Calculated results with some random noise added

approximate HSE predicts that a sulfur–vacancy defect pair (S_N–V_N) in 2H-AlN (remark: S_N–v_N(+4) may not be converged) has a binding energy ((S_N–V_N)⁴⁺ formed from S_N⁺ + V_N³⁺, > 0 is attractive) of -0.99 eV.

approximate HSE gives Ti on Si's site next to interstitial F in 4H-SiC (P63mc) a (−/+) thermodynamic transition level above the valence band edge of 1.3 eV.

approximate HSE gives a nitrogen–titanium defect pair (N_O–Ti_Ga) in monoclinic Ga2O3 a binding energy ((N_O–Ti_Ga)⁺ formed from N_O⁰ + Ti_Ga⁺, > 0 is attractive) of -0.1 eV.

approximate HSE predicts that Sc on Hf's site next to interstitial H in HfO2 (Pca21) has a (2−/0) thermodynamic transition level above the valence band edge of 3.89 eV.

approximate r²SCAN gives interstitial chlorine (Cl_i) diffusion in monoclinic ZrO2 (1+ charge state) (remark: The r2SCAN search in 96 sites also met a path whose top is at only about 1.2 eV) an E_mig within the (1 0 0) plane of 1.49 eV.

approximate r²SCAN predicts that P migration by the interstitial mechanism in SnO2 (P42/mnm) (rutile, charge +3) (remark: At the lowest form or the saddle a carrier is only weakly bound, and spreads over much of the supercell) has a barrier to migration in the [0 0 1] direction of 1.51 eV.

approximate r²SCAN gives interstitial arsenic (As_i) diffusion in bixbyite In2O3 (5+ charge state) (remark: r2SCAN's barrier changed by -0.31 eV from the smaller supercell to the larger, so it may not be converged in the cell's size; In r2SCAN a form with the displaced host atom further from the guest, or the host further rearranged, lies up to 0.2 eV below the lowest compact form) a 3D migration barrier of 1.69 eV.

approximate HSE predicts that a carbon–fluorine defect pair (C_N–F_N) in hexagonal GaN has a binding energy ((C_N–F_N)⁺ formed from C_N⁻ + F_N²⁺, > 0 is attractive) of 0.94 eV.

approximate HSE gives an aluminum–gallium defect pair (Al_Zr–Ga_Hf) in monoclinic HfZrO4 (No. 7) (ordered alloy phase) (remark: the host may rearrange around Al_Zr–Ga_Hf(0)) a binding energy (neutral pair from neutral constituents, > 0 is attractive) of 1.41 eV.

approximate HSE gives a vacancy of W next to a vacancy of W in 2H-WSe2 (P63/mmc) a binding energy (neutral pair from neutral constituents, > 0 is attractive) of 2.66 eV.

approximate HSE gives a chlorine–gallium defect pair (Cl_O–Ga_Al) in alpha-Al2O3 a binding energy ((Cl_O–Ga_Al)⁺ formed from Cl_O⁺ + Ga_Al⁰, > 0 is attractive) of 0.12 eV.

approximate r²SCAN predicts that diffusion of oxygen-site fluorine via oxygen vacancies in rhombohedral LaAlO3 (1+ charge state) (remark: At the highest saddle the closed shell isn't the lowest electronic state) has a 3D migration barrier of 3.01 eV.